- (001)-oriented Ba2GdTaO6 surface (P1): ML-DFT (r2SCAN) valence band maximum below the vacuum level 3.97 eV
- AlInN2(110) [wurtzite (10-10)] covered by calcium fluoride (111): ML-r²SCAN+rVV10 (remark: this method failed a lab check) work of interfacial separation 1.02 J m⁻²
- Lu2HfSnS6 (Fdd2): ML-r²SCAN and r²SCAN+rVV10 ε_inf 7.74
- P63/mmc InGaO3(11-20) on F-43m CdSe(100): ML-r²SCAN+rVV10 with HSE06 band edges E_v(InGaO3) - E_v(CdSe) -1.62 eV
- (011)-oriented Sc7Ni2Ga surface (Pmmn): ML-DFT (r2SCAN) work function φ 3.38 eV
- Ra2Zn2As2O (P63/mmc), As–Zn exchange defect, charge: 0: ML-DFT (r2SCAN) antisite pair formation energy (nearby sites) 3.10 eV
- (01-12)-oriented Ti3Au2N2 surface (R-3m): ML-DFT (r2SCAN) surface energy per unit area 1.45 J m⁻²
- β-W(100) on a CaSnF6(01-12) substrate: ML-r²SCAN+rVV10 with HSE06 band edges (remark: this method failed a lab check) φ_Bn 1.10 eV
- TiV4Pt2O11 (Cc): ML-DFT (r2SCAN) predicted electronic band gap 0.07 eV
- VNb3C4 (R-3m): ML-r²SCAN+rVV10, quasi-harmonic to first order mean linear thermal expansion coefficient at room temperature from r2SCAN 6.7 ppm/°C
- (11-23)-oriented Hf3SN surface (R-3): ML-DFT (r2SCAN) work function φ 3.60 eV
- C15H17NO4 (P-1): ML-r²SCAN+rVV10 formation energy -0.25 eV/atom
- In0.25Al0.75As0.375P0.625/gallium arsenide heterostructure, coherently strained to (001)-oriented GaAs0.5625P0.4375: ML-HSE06 + SOC (remark: this method failed a lab check) E_v(In0.25Al0.75As0.375P0.625) - E_v(GaAs) -0.71 eV
- K2Ba2O3 (R-3m): ML-r²SCANh (remark: without LO-TO splitting) highest-frequency Γ mode without LO–TO splitting 389 cm-1
- (11-20)-oriented Mg6Ti3CdPt6 surface (R-3m): ML-r²SCAN+rVV10 work function φ 3.96 eV
- silver(111) on top of monazite-type lanthanum phosphate (010): ML-r²SCAN+rVV10 with HSE06 band edges φ_Bn 3.60 eV